Surrogate-model predictions

{"compound": "Pm-3m LaPd3(110)/Pbam Ca2SnO4(010) interface", "method": "ML-r²SCAN+rVV10", "remark": "this method failed a lab check: work of separation", "W_sep [J/m^2]": 2.58}
{"compound": "Pm-3m RuAl(100)/I4/mmm Bi2O2Se(101) interface", "method": "ML-r²SCAN+rVV10", "remark": "this method failed a lab check: work of separation", "W_sep [J/m^2]": 2.5}
{"compound": "F-43m GaSb(110)/Fm-3m SrCl2(111) interface", "method": "ML-r²SCAN+rVV10", "W_sep [J/m^2]": 0.25}
{"compound": "I4/mmm WSi2(001)/R-3m TlBiTe2(10-14) interface", "method": "ML-r²SCAN+rVV10", "remark": "this method failed a lab check: work of separation", "W_sep [J/m^2]": 1.37}